compound, symmetry, system, theory, result
NbPd5Ge, P4/mmm, (001) surface, ML-RPBE, adsorption energy of H by RPBE -0.20 eV
Ac3Ag5Ge3PtAu, P-3m1, (0001) surface, ML-RPBE, adsorption energy of C by RPBE 3.79 eV
Au2SiTe4, #121, (110) facet, ML-RPBE, adsorption energy of H by RPBE 0.02 eV
Ag6Hg2GePd7, #35, (201) facet, an ML model of the study of adsorption in HSE06 (starting from r2SCAN's structures), adsorption energy of COOH by HSE06 -0.67 eV
Pd8Ga7Pt5, #1, (11-1) facet, an ML model of the study of adsorption in HSE06 (starting from r2SCAN's structures), adsorption energy of O by HSE06 1.10 eV
Cr4Ga4GeSe5, #1, (-314) facet, ML-RPBE, adsorption energy of H by RPBE 0.03 eV
Sn4Rh13Au3, #164, (0001) facet, ML-RPBE, adsorption energy of C by RPBE 4.25 eV
Co2Ni5Ga4Sb4, #166, (01-15) facet, an ML model of the study of adsorption in HSE06+D4 (starting from r2SCAN+rVV10's structures), adsorption energy of CO by HSE06+D4 -1.84 eV
LaCe2H6, #71, (110) facet, ML-RPBE, adsorption energy of O by RPBE -1.95 eV
TiFe15Sn4, #123, (115) facet, ML-r2SCAN meta-GGA, adsorption energy of H2O by r2SCAN -0.74 eV
Ti2LaC3, #71, (001) facet, an ML model of the study of adsorption in HSE06+D4 (starting from r2SCAN's structures), adsorption energy of H by HSE06+D4 -1.16 eV
YSc2Pd4Ga, #166, (10-11) facet, ML-RPBE, adsorption energy of S by RPBE -2.47 eV